{"formula": "glassy (P2O5)0.361(BaO)0.639", "xc": "ML-r2SCAN+rVV10", "remark": "a learned potential made the glass", "formation energy [eV/atom]": -2.86}
{"formula": "Rb2Ag2ZrS4", "sg": "No. 21", "case": "Zr_Rb", "xc": "ML-DD-RSH-CAM", "remark": "further charges may be stable", "transition level above valence band (0/-1) [eV]": 3.34}